Crystal, Symmetry, Case, Functional, Result
HfZr2SiS2, P-42_1m, "Vac_Hf⁰, in the hafnium-rich limit", ML-r2SCAN meta-GGA, E_f 2.32 eV
SrV2O6, P21/c, -, "ML-r²SCAN, quasi-harmonic to first order", mean linear thermal expansion coefficient at 300 K from r2SCAN 11.6 10⁻⁶/K
CoPd7Bi2Sb6, P-3m1, (10-10) surface, an ML model of the study of adsorption in HSE06+D4 (starting from r²SCAN's structures), E_ads(F) from HSE06+D4 -0.20 eV
carbon (C), P6_3/mmc, dilute B_C, ML-r²SCAN+rVV10, solution energy E_sol (elemental solute reference) 1.04 eV